Estimates for ideal, clean interfaces

R-3c Ni3C(01-12) on R-3 MgTiO3(0001) by estimated r²SCAN+rVV10 (remark: this method failed a lab check: work of separation) => interfacial work of separation 1.96 J/m^2
SrSn(010) with a Pt(111) overlayer by estimated r²SCAN+rVV10 => interfacial work of separation 2.43 J/m^2
YGe(001) with a Hf(10-10) overlayer by estimated r²SCAN+rVV10 => interfacial work of separation 2.42 J/m^2
SrF<sub>2</sub>(110) with a Ti<sub>2</sub>N(111) overlayer by estimated r²SCAN+rVV10 (remark: this method failed a lab check: work of separation) => interfacial work of separation 0.73 J/m^2
Cmcm Sr3Sn2O7(100) on P21/m Bi2In4S9(001) by estimated r²SCAN+rVV10 => interfacial work of separation 0.66 J/m^2
ZrSe<sub>3</sub>(001) with a ZnO(11-20) overlayer by estimated r²SCAN+rVV10 => interfacial work of separation 0.42 J/m^2
Al<sub>4</sub>C<sub>3</sub>(0001) with a Mg<sub>2</sub>GeO<sub>4</sub>(111) overlayer by estimated r²SCAN+rVV10 => interfacial work of separation 1.75 J/m^2
Cu(110) with a LiZn(100) overlayer by estimated r²SCAN+rVV10 => interfacial work of separation 2.55 J/m^2
CdCl<sub>2</sub>(0001) with a NiSi(001) overlayer by estimated r²SCAN+rVV10 (remark: this method failed a lab check: work of separation) => interfacial work of separation 0.24 J/m^2
SrAg<sub>5</sub>(10-10) with a Ho(10-11) overlayer by estimated r²SCAN+rVV10 => interfacial work of separation 2.44 J/m^2
I4/mmm NbPd3(001) on Pm-3m VTc(110) by estimated r²SCAN+rVV10 => interfacial work of separation 5.05 J/m^2
Ag<sub>2</sub>BaGeS<sub>4</sub>(110) with a CdAs<sub>2</sub>(100) overlayer by estimated r²SCAN+rVV10 => interfacial work of separation 0.83 J/m^2
Ni<sub>2</sub>Si(001) with a Bi(01-12) overlayer by estimated r²SCAN+rVV10 => interfacial work of separation 1.82 J/m^2
Zn(0001) on WC-ended W<sub>2</sub>C(110) by estimated r²SCAN+rVV10 (remark: this method has passed no lab check, and failed one on pairs that react) => interfacial work of separation 2.68 J/m^2
V<sub>3</sub>S(101) with a Ru(0001) overlayer by estimated r²SCAN+rVV10 => interfacial work of separation 4.43 J/m^2
Mo<sub>3</sub>B<sub>2</sub>(110) with a Nb<sub>3</sub>Sn(110) overlayer by estimated r²SCAN+rVV10 => interfacial work of separation 6.24 J/m^2
MgPdF<sub>6</sub>(01-12) with an AlGaN<sub>2</sub>(100) [wurtzite (11-20)] overlayer by estimated r²SCAN+rVV10 => interfacial work of separation 2.24 J/m^2
Fm-3m SnTe(110) on P21/c TlAsS2(001) by estimated r²SCAN+rVV10 => interfacial work of separation 0.34 J/m^2
La<sub>2</sub>Hf<sub>2</sub>O<sub>7</sub>(110) with a ScPdSb(110) overlayer by estimated r²SCAN+rVV10 => interfacial work of separation 1 J/m^2
CsHgF<sub>3</sub>(100) with a TaNi<sub>2</sub>(001) overlayer by estimated r²SCAN+rVV10 (remark: this method failed a lab check: work of separation) => interfacial work of separation 2.7 J/m^2
YGe<sub>3</sub>(001) with a NiAl(111) overlayer by estimated r²SCAN+rVV10 => interfacial work of separation 3.09 J/m^2
Zn(0001) on ZnF<sub>2</sub>(100) by estimated r²SCAN+rVV10 (remark: this method has passed no lab check, and failed one on pairs that react) => interfacial work of separation 0.32 J/m^2
Os(0001) on Re-ended ReB<sub>2</sub>(0001) by estimated r²SCAN+rVV10 (remark: this method has passed no lab check, and failed one on pairs that react) => interfacial work of separation 6.7 J/m^2
Ni(001) on N-ended Ti<sub>3</sub>AlN(001) by estimated r²SCAN+rVV10 (remark: this method has passed no lab check, and failed one on pairs that react) => interfacial work of separation 4.01 J/m^2